Output of a DFT surrogate for possibly hypothetical materials (not calculations):

* GaMnLa3S7 (space group P6_3): ML-r2SCAN shifted to the HSE06 gap refractive index n in the crystallographic c direction at λ = 589 nm 2.6
* GaFeMgO4 (space group P4_122): ML-r2SCAN+U shifted to the HSE06 gap refractive index n in the crystallographic c direction at λ = 589 nm 2.0
* K2Ge2O5 (space group C2/m): ML-r2SCAN shifted to the HSE06 gap refractive index n in the crystallographic c direction at λ = 589 nm 1.7
* TiCl2 (titanium dichloride) (space group R3m): ML-r2SCAN+U+rVV10 shifted to the HSE06 gap refractive index n in the crystallographic c direction at λ = 589 nm 2.3
* In2H4BrCl (space group R-3m): ML-r2SCAN+rVV10 shifted to the HSE06 gap refractive index n in the crystallographic c direction at λ = 589 nm 2.1
* ReRbO2F4 (space group P-42_1m): ML-r2SCAN+rVV10 shifted to the HSE06 gap refractive index n in the crystallographic c direction at λ = 589 nm 1.7
* W2K3Br9 (space group P6_3/mmc): ML-r2SCAN+U+rVV10 shifted to the HSE06 gap refractive index n in the crystallographic c direction at λ = 589 nm 2.1
* AlFeY3S7 (space group P6_3): ML-r2SCAN shifted to the HSE06 gap refractive index n in the crystallographic c direction at λ = 589 nm 2.5
* Cs2KZn2Cl7 (space group I4/mmm): ML-r2SCAN+rVV10 shifted to the HSE06 gap refractive index n in the crystallographic c direction at λ = 589 nm 1.8
* PaYGe2O8 (space group I-4m2): ML-r2SCAN shifted to the HSE06 gap+SOC refractive index n in the crystallographic c direction at λ = 589 nm 2.0
* Bi2SrO4 (space group R-3m): ML-r2SCAN+rVV10 shifted to the HSE06 gap refractive index n in the crystallographic c direction at λ = 589 nm 2.1
* LuBaNaO3 (space group Cmcm): ML-r2SCAN shifted to the HSE06 gap refractive index n in the crystallographic c direction at λ = 589 nm 1.9
* Ni2ZnAsO6 (space group P-1): ML-r2SCAN+U shifted to the HSE06 gap refractive index n in the crystallographic c direction at λ = 589 nm 2.5
* YGdS3 (space group Pnma): ML-r2SCAN shifted to the HSE06 gap refractive index n in the crystallographic c direction at λ = 589 nm 2.8
* Al6SiGe2O15 (space group P-1): ML-r2SCAN shifted to the HSE06 gap refractive index n in the crystallographic c direction at λ = 589 nm 1.7
* RhLiS2 (space group R3m): ML-r2SCAN shifted to the HSE06 gap refractive index n in the crystallographic c direction at λ = 589 nm 3.3